- NbRh in contact with ZnO(10-10): ML-r2SCAN interface energy per unit area 0.28 J m⁻²